Estimates, from a fitted model

# ML-estimated specific electrical resistance [μΩ cm]; ML-estimated mean atomic volume [Å^3]; ML-estimated heat of formation [eV per atom]; ML-estimated bulk modulus B [gigapascals]; ML-estimated Debye temperature [K]
MnCuAs2: 138 16.5 -0.19 75 282
R-3 Lu20Mn11: 145 24 -0.10 58 193
Yb5Al17Co4Si6: 44.4 16.7 -0.52 104 424
HfCo2Ge2: 35.9 14.4 -0.51 170 367
HfZrTaTi4Nb: 62 18.9 -0.06 104 209
ErCu2B2C: 55 11.3 -0.35 156 399
Na(NiSe)2: 221 18.2 -0.56 47.5 226
Cu0.05PdTe1.4S0.6: 85 22 -0.31 65 200